Machine-learning estimates, not calculations

Crystal & Method & Ideal work of separation (W_sep) [J m⁻²] \\
\hline
R-3m KLaO2(0001) on Fm-3m Mg2Si(111) & estimated r2SCAN+rVV10 & 0.2 \\